Surrogate-model predictions

Pnma NiGe(001) on P-3m1 SrZn2As2(10-11) by surrogate r²SCAN+rVV10 (remark: this method failed a lab check: work of separation) → interface separation energy 1.13 J/m²
hexagonal lanthanum (0001) on a cubic Mo3Ge (100) substrate by surrogate r²SCAN+rVV10 → interface separation energy 3.17 J/m²
3C-Ag (111) on an orthorhombic CaAg (001) substrate by surrogate r²SCAN+rVV10 → interface separation energy 1.86 J/m²
rhombohedral Sr3P2O8 (01-12) on a tetragonal NiSi3P4 (102) substrate by surrogate r²SCAN+rVV10 → interface separation energy 0.85 J/m²
tetragonal Mo5Ge3 (101) on a rhombohedral PdCoO2 (0001) substrate by surrogate r²SCAN+rVV10 → interface separation energy 4.88 J/m²
titanium disilicide (001) (Fddd) on a face-centered cubic gold (110) substrate by surrogate r²SCAN+rVV10 → interface separation energy 2.74 J/m²
hexagonal indium nitride (11-20) on a hexagonal InGaO3 (11-20) substrate by surrogate r²SCAN+rVV10 → interface separation energy 2.71 J/m²
B2 LiTl (110) on a tetragonal zinc thiogallate (100) substrate by surrogate r²SCAN+rVV10 (remark: this method failed a lab check: work of separation) → interface separation energy 0.94 J/m²
hexagonal hafnium (0001) on a rutile-type cobalt(II) fluoride (101) substrate by surrogate r²SCAN+rVV10 (remark: this method failed a lab check: work of separation) → interface separation energy 3.09 J/m²
cubic calcium (100) on a cubic hafnium oxide (110) substrate by surrogate r²SCAN+rVV10 (remark: this method failed a lab check: work of separation) → interface separation energy 1.69 J/m²
face-centered cubic platinum (100) on a MgCu2-type YNi2 (100) substrate by surrogate r²SCAN+rVV10 → interface separation energy 4.53 J/m²
hexagonal close-packed lutetium (0001) on a body-centered cubic potassium (111) substrate by surrogate r²SCAN+rVV10 → interface separation energy 0.76 J/m²
tetragonal FeNi (100) on a tetragonal CoPt (001) substrate by surrogate r²SCAN+rVV10 → interface separation energy 4.78 J/m²
hexagonal Nb4AlC3 (0001) on a cubic lanthanum tristannide (110) substrate by surrogate r²SCAN+rVV10 → interface separation energy 2.81 J/m²
aluminum (001) in contact with divanadium carbide (110) (ζ-Fe2N type) by surrogate r²SCAN+rVV10 (remark: this method has passed no lab check, and failed one on pairs that react) → work of interfacial separation per unit area 3.84 J/m²
cubic gallium antimonide (110) on a monoclinic Lu2WO6 (001) substrate by surrogate r²SCAN+rVV10 → interface separation energy 0.7 J/m²
rutile-type iridium oxide (100) on a hexagonal Mo2GaC (0001) substrate by surrogate r²SCAN+rVV10 → interface separation energy 4.66 J/m²
face-centered cubic actinium (111) on a tetragonal strontium disulfide (112) substrate by surrogate r²SCAN+rVV10 (remark: this method failed a lab check: work of separation) → interface separation energy 2.4 J/m²
hexagonal yttrium disilicide (10-10) on a cubic SrPd2 (100) substrate by surrogate r²SCAN+rVV10 → interface separation energy 3.02 J/m²
RuAl(110) on SiC(10−10) (4H structure) by surrogate r²SCAN+rVV10 (remark: this method failed its lab check) → work of interfacial separation per unit area 3.3 J/m²
cubic barium sulfide (100) on a B1 magnesium oxide (100) substrate by surrogate r²SCAN+rVV10 → interface separation energy 0.46 J/m²
hexagonal yttrium disilicide (11-20) on an orthorhombic dicalcium stannide (100) substrate by surrogate r²SCAN+rVV10 (remark: this method failed a lab check: work of separation) → interface separation energy 1.03 J/m²
orthorhombic aluminum tantalate (010) on a zinc-blende silver iodide (100) substrate by surrogate r²SCAN+rVV10 → interface separation energy 0.45 J/m²
cubic HfRu (100) on a rhombohedral Ba2PCl (10-14) substrate by surrogate r²SCAN+rVV10 (remark: this method failed a lab check: work of separation) → interface separation energy 2.09 J/m²
tetragonal Zr3Te (100) on an orthorhombic chromium monoboride (010) substrate by surrogate r²SCAN+rVV10 → interface separation energy 3.96 J/m²
hexagonal Ru7B3 (0001) on a hexagonal technetium (0001) substrate by surrogate r²SCAN+rVV10 → interface separation energy 5.43 J/m²
cubic strontium chloride (111) on a monoclinic indium germanate (010) substrate by surrogate r²SCAN+rVV10 → interface separation energy 0.9 J/m²
bct indium (001) on a cubic potassium bromide (100) substrate by surrogate r²SCAN+rVV10 (remark: this method failed a lab check: work of separation) → interface separation energy 0.25 J/m²
hexagonal magnesium (10-10) on a rhombohedral RbSmO2 (0001) substrate by surrogate r²SCAN+rVV10 (remark: this method failed a lab check: work of separation) → interface separation energy 0.23 J/m²
tetragonal NbPd3 (112) on a γ-Ni (111) substrate by surrogate r²SCAN+rVV10 → interface separation energy 4.19 J/m²
cubic MgPd (110) on a cubic yttrium dodecaboride (100) substrate by surrogate r²SCAN+rVV10 → interface separation energy 2.63 J/m²
orthorhombic YCuS2 (001) on a hexagonal zinc sulfide (0001)A substrate by surrogate r²SCAN+rVV10 → interface separation energy 0.95 J/m²